orthorhombic CdHg2Te3 (space group Imm2, no. 44)
functional: ML-r²SCAN
cohesive energy: 1.83 eV per atom

monoclinic F21Lu3O11SY12 (space group P21, no. 4)
functional: ML-r²SCAN
cohesive energy: 6.61 eV per atom

Cu4O(AsO4)2 (space group Pnma)
functional: ML-r²SCAN
cohesive energy: 4.17 eV per atom

rhombohedral Au3Ba4Ce4Rh (space group R3, no. 146)
functional: ML-r²SCAN
cohesive energy: 3.82 eV per atom